Te2BeSiSe4 in I-42m was studied in ML-HSE, where its high-frequency dielectric constant ε_∞ equals 8.5.
Within ML-r²SCAN, non-crystalline ScHfB (atomic ratio Sc:Hf:B = 36:12:52) (remark: a learned potential made the glass; the modulus is about 15% above a fully relaxed glass's) is found to have an elastic modulus (E) of 144 GPa.
Within ML-r2SCAN+rVV10, tetragonal Sc₂SiTe₆ in P4₁ is found to have a m_e* of 0.82 m0.
Within ML-r²SCAN, the (010) surface of Au2GaSn in Pmmn is found to have an electron work function of 4.48 eV.
Within ML-r²SCAN, a rhombohedral Ba₂YbBiO₆(0001) slab in R3̄ is found to have an E_vac − E_VBM of 3.93 eV.
β-AlGaO3/β-Al1.5Ga0.5O3 on β-Al0.25Ga1.75O3(−201) was studied in an ML model of a dielectric-dependent hybrid + SOC (remark: this method failed a lab check), where its barrier height for holes going from β-AlGaO₃ to β-Al₁.₅Ga₀.₅O₃ equals 0.19 eV.
orthorhombic Na₃MoO₃N in Pmn2₁ was studied in ML-HSE, where its high-frequency dielectric constant ε_∞ equals 2.70.
Within ML-r2SCAN+rVV10, the (22-3) surface of TlGaTeSe in Cc is found to have a surface formation energy of 0.37 J m-2.